Estimates, from a fitted model

Just to confirm, the room-temperature ML-estimated cell parameter c of tetragonal barium erbium niobate [I4/m, no. 87] is 8.43 Å.

-- ML-estimated c-axis lattice constant of tetragonal CeAlSi0.78Ge0.22 (space group I4_1md, no. 109) is 12.7 Å